Within ML-DFT-PBEsol, PbTiSe$_{3}$ [#99] is found to have a predicted band gap E$_{g}$ of 0.00 eV. TmMnF$_{3}$ [#62] was studied in ML-r²SCAN+U (remark: without LO-TO splitting), where its top zone-centre optical mode equals 423 cm⁻¹.